Approximate values from a learned model for known or invented materials:

Calculations on LaTeF [Pc] with ML-DFT-r2SCAN yield a high-frequency relative permittivity of 6.8.

With ML-DFT-HSE06, we obtain for HgCo$_{3}$P$_{2}$Cl$_{2}$O$_{9}$ [Cmcm] a high-frequency relative permittivity of 3.2.

Calculations on Rh$_{3}$NaCs$_{2}$F$_{12}$ [R-3m] with ML-DFT-r2SCAN yield a r2SCAN high-frequency relative permittivity of 2.9.

Calculations on Ga$_{7}$YGd$_{24}$O$_{48}$ [Cm] with ML-DFT-HSE06 yield a high-frequency relative permittivity of 3.7.